Machine-learning estimates, not calculations

At the ML-r2SCAN level, Cu migration by the interstitial mechanism in SiC (P63mc) (4H, charge -1) shows a migration barrier of 1.51 eV.
According to estimated HSE06, diffusion of zinc-site niobium via zinc vacancies in ZnS (No. 216) (zinc-blende, q = -1) has a migration barrier of 1.75 eV.
At the surrogate r2SCAN level, diffusion of germanium-site titanium via germanium vacancies in Ge (q = -1) shows a migration barrier of 1.26 eV.
According to surrogate r2SCAN, interstitial arsenic diffusion in ZrO2 (No. 137) (tetragonal, q = +5) has a migration barrier of 2.62 eV.
According to ML-estimated r2SCAN, interstitial gold diffusion in HfO2 (No. 14) (monoclinic, q = +1) has a migration barrier of 2.34 eV.
According to estimated r2SCAN, interstitial ruthenium diffusion in AlAs (q = +1) has a migration barrier of 1 eV.
According to estimated HSE06, Ti migration by the interstitial mechanism in ZnTe (F-43m) (zinc-blende, charge 0) has a migration barrier of 1.15 eV.
According to ML-estimated r2SCAN, Sb migration by the interstitial mechanism in BAs (F-43m) (zinc-blende, charge +1) has a migration barrier of 1.83 eV.
According to ML-HSE06, interstitial iron diffusion in YOF (No. 166) (rhombohedral, q = 0) has a migration barrier of 1.65 eV.